# Estimates from a network trained on simulations for known or invented materials (not first-principles results)

compound; space group; system; functional; remark; result
amorphous Zr57Bi23La14Zn6 oxide; -; -; ML-r2SCAN+rVV10; a learned potential made the glass; dens. 6.41 g/cm³
Hf(0001) on TiO2-ended SrTiO3(001) (cubic perovskite structure); -; -; ML-r2SCAN+rVV10; this method failed a lab check; ideal work of separation (W_sep) 2.95 J m⁻²
Ni7AlAs; #47; -; ML-LDA; -; shear modulus μ 97 GPa
GaB3As4; I-42m; -; ML-r2SCAN; -; r2SCAN-calculated ε_inf 10.9
a-Hf–Zr–Si–Lu–O–N (16.3 at.% Hf, 14.4 at.% Zr, 4.7 at.% Si, 3.5 at.% Lu, 31.8 at.% O and 29.4 at.% N); -; -; ML-r2SCAN with HSE06's shift; "a learned potential made the glass; this method failed a lab check"; estimated optical band gap E_g from the Tauc plot 3.28 eV
cubic SrSe(100) deposited on cubic CoAl2O4(100); -; -; ML-r2SCAN+rVV10 with HSE06 band edges; -; valence band offset E_v(SrSe) − E_v(CoAl2O4) 1.12 eV
a-AlSbTe (atomic ratio Al:Sb:Te = 15:16:69); -; -; ML-r2SCAN+D3; a learned potential made the glass; estimated gap without tail states 1.06 eV
Ba3NiIrO6; #167; -; ML-PBEsol+U; -; electronic part of the relative permittivity (ε_el) 6.43
Ga3NiSb3Pd; #59; -; ML-r2SCAN+rVV10; -; shear modulus μ 33.5 GPa
tetragonal Pt2Si(112)/cubic TaIr3(110) interface; -; -; ML-r2SCAN+rVV10; this method failed a lab check; separation work 4.47 J m⁻²
hafnium(IV) nitride; #176; N-site vacancy; ML-HSE06; further charges may be stable; trap level E_t − E_v (0/+) 2.55 eV
a-AsSbSeS (atomic ratio As:Sb:Se:S = 15:10:41:34); -; -; ML-r2SCAN+rVV10; a learned potential made the glass; dens. 3.87 g/cm³